Predictions of a model fitted to DFT for known or invented materials.

[an ML model of a dielectric-dependent hybrid with spin–orbit coupling] BaₓSr₁₋ₓHfO₃ (x = 0.5)–LaScO₃ heterointerface, strained to NdScO₃ (001) (remark: this method failed a lab check): E_c(second layer) - E_c(first layer) = 0.70 eV